Estimates for ideal, clean interfaces

* Ba3In2O6 (001) with a potassium aurate (010) overlayer: estimated r²SCAN+rVV10 work of separation 0.3 J/m²